{"compound": "tetragonal Ba2Mn4Zn3Ga", "space_group": "P-4m2", "method": "ML-r2SCAN meta-GGA", "density of states at the Fermi energy [per eV per atom]": 0.526}
{"compound": "cubic Dy4RuZn", "space_group": "F-43m", "method": "ML-r2SCAN meta-GGA", "density of states at the Fermi energy [per eV per atom]": 0.686}
{"compound": "K3CuAl3Ge2", "space_group": "P-62m", "method": "ML-r2SCAN meta-GGA", "density of states at the Fermi energy [per eV per atom]": 0.269}
{"compound": "cubic GaAl3", "space_group": "Pm-3m", "method": "ML-r2SCAN meta-GGA", "density of states at the Fermi energy [per eV per atom]": 0.368}
{"compound": "SrCaSbPPt6", "space_group": "R3m", "method": "ML-r2SCAN meta-GGA", "density of states at the Fermi energy [per eV per atom]": 0.458}
{"compound": "monoclinic Ni4Te2S", "space_group": "C2/m", "method": "ML-r2SCAN meta-GGA", "density of states at the Fermi energy [per eV per atom]": 0.637}
{"compound": "rhombohedral LiIn5P4Te2", "space_group": "R3m", "method": "ML-r2SCAN meta-GGA", "density of states at the Fermi energy [per eV per atom]": 0.0126}
{"compound": "rhombohedral Sc2CO", "space_group": "R-3m", "method": "ML-r2SCAN meta-GGA", "density of states at the Fermi energy [per eV per atom]": 0.0220}